Surrogate-model predictions for real and hypothetical materials (not simulated directly).

We ran ML-r2SCAN+rVV10 with HSE06 band edges on single-layer GaSe/Ta (100) (remark: this method failed a lab check) and found that its electron barrier is 1.78 eV.
When monolayer PtTe2 on ZrTe2 is calculated with ML-r2SCAN+rVV10 with HSE06 band edges (remark: this method failed a lab check), the electron barrier is 0.88 eV.
When single-layer WSSe (Se side down)/Co (0001) is calculated with ML-r2SCAN+rVV10 with HSE06 band edges (remark: this method failed a lab check), the electron barrier is 0.87 eV.
We ran ML-r2SCAN+rVV10 with HSE06 band edges on single-layer MoSSe (Se side down)/Mg (0001) (remark: this method failed a lab check) and found that its electron barrier is 0.59 eV.
When monolayer BiOI on NiSi2(111) is calculated with ML-r2SCAN+rVV10 with HSE06 band edges (remark: this method failed a lab check), the electron barrier is -0.25 eV.
We ran ML-r2SCAN+rVV10 with HSE06 band edges on single-layer α-In2Se3 (octahedral In down)/IrTe2 (remark: this method failed a lab check) and found that its electron barrier is -0.16 eV.
We ran ML-r2SCAN+rVV10 with HSE06 band edges on single-layer BiOI/In (101) (remark: this method failed a lab check) and found that its electron barrier is -0.44 eV.
We ran ML-r2SCAN+rVV10 with HSE06 band edges on monolayer α-In2Se3 (octahedral In down) on Au(100) (remark: this method failed a lab check) and found that its electron barrier is -0.44 eV.